Q: What does ML-r2SCAN give for orthorhombic Fr3IO5 (space group Cmcm, No. 63)?
A: The electronic permittivity is 3.08.

Task: estimate the ML-HSE06 result for hexagonal Nd2Ge2O7 (neodymium digermanate) (space group P6_3/m, No. 176) (remark: 4f levels left out).
Answer: estimated band gap 5.49 eV

Q: What does ML-HSE06 give for glassy Se-As-S-Ge (29 at.% As, 13 at.% S and 9 at.% Ge, balance Se) (remark: a learned potential made the glass)?
A: The estimated gap without tail states is 2.37 eV.

Task: estimate the ML-HSE06 result for triclinic BiAl2Ti2YO10(101) surface (space group P-1, No. 2) (from the bulk band edges).
Answer: ionization potential 7.25 eV